Machine-learning estimates, not calculations

Crystal & Space group & Case & Method & Remark & Result \\
\hline
monoclinic ZrO2 & P21/c & As on Zr's site next to Y on Zr's site & ML-predicted HSE06 & shallow levels aren't counted & transition level above valence band (+1/0) 0.53 eV \\
HfZrO4 & Pc & (Be_Hf–Mg_Hf) defect complex, ordered alloy structure & surrogate HSE06 & - & binding energy (positive if they attract) (Be_Hf(0) + Mg_Hf(0) → Be_Hf–Mg_Hf(0)) 1.99 eV \\
diamond cubic Si & Fd-3m & Pd on Si's site next to interstitial Co & estimated HSE06 & - & binding energy (positive if they attract) (Fermi level at mid-gap) 0.68 eV \\
zinc-blende ZnSe & F-43m & Ca on Zn's site next to In on Zn's site & ML-predicted HSE06 & - & binding energy (positive if they attract) (Fermi level at the conduction band's bottom) 0.04 eV \\
C & Fd-3m & (V_C–Li_i) defect complex & estimated HSE06 & - & binding energy (positive if they attract) (v_C(-1) + Li_i(0) → v_C–Li_i(-1)) 6.8 eV \\
alpha-quartz SiO2 & P3_221 & (Ba_Si–Mg_Si) defect complex & ML-estimated HSE06 & - & binding energy (positive if they attract) (between neutral defects) 4.37 eV \\
cubic Sc2O3 & Ia-3 & (C_i–H_i) defect complex & ML-estimated HSE06 & - & binding energy (positive if they attract) (between neutral defects) 2.89 eV \\
wurtzite ZnO & P63mc & Ga on Zn's site next to interstitial Zn & ML-estimated HSE06 & - & binding energy (positive if they attract) (Ga_Zn(+1) + Zn_i(+2) → Ga_Zn–Zn_i(+3)) -1.06 eV \\
h-BN & P6_3/mmc & (Sr_B–W_B) defect complex & ML-estimated HSE06 & shallow levels aren't counted & transition level above valence band (+1/0) 2.57 eV \\
zinc-blende SiGe & - & (N_i–O_i) defect complex, ordered alloy structure & ML-HSE06 & shallow levels aren't counted & transition level above valence band (0/-1) 0.57 eV \\
HfSiO4 & I4_1/amd & (Ag_Hf–Be_Hf) defect complex & estimated HSE06 & - & binding energy (positive if they attract) (between neutral defects) 1.29 eV \\
bulk 2H-WSe2 & - & interstitial vanadium diffusion, q=+1 & estimated r2SCAN & - & migration barrier 1.27 eV \\